crystal & space group & theory & net moment [μB per atom] \\
\hline
Pt4Mn4Sc & I4/mmm & ML-r²SCAN & 0.001 \\
Mo4Co8Br21Cl3 & P3m1 & ML-r²SCAN+rVV10 & 0.002 \\